At the ML-r²SCAN level, Ga2C in P-31m shows a shear modulus μ of 70 GPa. At the ML-r²SCAN level, tetragonal YCrCoB2 in #119 shows a heat of formation of -0.37 eV per atom. At the ML-r²SCAN+D4 level, cubic LiCaIrH6 in #216 shows a shear modulus μ of 31.3 GPa. At the ML-r²SCAN level, ZrSi2 on a GaN (10-10) substrate shows an interfacial energy of 0.76 J m⁻². At the ML-r²SCAN+rVV10 with HSE06 band edges level, Rh (110)/1L-ZrS3 (remark: this method failed a lab check) shows an n-SBH of 0.37 eV. According to ML-HSE06 + SOC, the junction between InAlAs (In fraction 0.625) and In0.25Al0.5625Ga0.1875As0.375Sb0.625 grown on AlP(001) (remark: this method failed a lab check) has an E_v(In0.625Al0.375As) - E_v(In0.25Al0.5625Ga0.1875As0.375Sb0.625) of -0.66 eV. According to an ML model of a dielectric-dependent hybrid + SOC, the junction between PbSn0.5Ti0.5O3 and BaTi0.25Ge0.75O3 grown on La0.5Bi0.5ScO3(001) (remark: this method failed a lab check) has an E_c(BaTi0.25Ge0.75O3) - E_c(PbSn0.5Ti0.5O3) of -0.89 eV. According to ML-r²SCAN, Rh/Sr site exchange in cubic SrRh2 in #227 (charge: 0) has an energy cost of swapping two nearby atoms of 3.24 eV.